Rough figures, taken from calculations and perturbed at random

When a nearest-neighbor pair of strontium on the hafnium site and fluorine replacing an oxygen atom in monoclinic HfO2 is calculated with approximate HSE06 (remark: the host may rearrange around F_O–Sr_Hf(+2); a lower state of F_O–Sr_Hf(+2) may be missing; the host may rearrange around Sr_Hf(+1)), the binding energy of the pair in charge state +2 is 0.15 eV.
We ran approximate HSE06 on the Ga_Si-Sb_Si pair in diamond cubic Si [Fd-3m] and found that its binding energy with pair and constituents neutral is 2.02 eV.
When C on Al's site next to Zr on Al's site in α-Al2O3 is calculated with approximate HSE06 (remark: C_Al–Zr_Al(0) has rearranged away from the named sites), the +2/0 thermodynamic level (from VBM) is 3.94 eV.
We ran approximate HSE06 on Li on the Al sublattice directly beside S at a site normally held by N in wurtzite AlN and found that its binding energy with the Fermi level at the conduction band's bottom is 1.75 eV.
When the first-neighbour pair formed by C occupying one Si site and substitutional Ga on the Si site in α-quartz SiO2 is calculated with approximate HSE06 (remark: the host may rearrange around C_Si–Ga_Si(+1)), the position of the +1/0 level above the VBM is 0.38 eV.
We ran approximate HSE06 on the Mg_Si-F_i pair in 4H-SiC and found that its binding energy of the complex formed via Mg_Si(0) + F_i(+1) → Mg_Si–F_i(+1) is 2.07 eV.